Surrogate-model predictions

Crystal	Method	Interfacial work of separation [J/m²]
fcc Au(100)/CsCl-type YbIn(111)	estimated r2SCAN+rVV10	2.55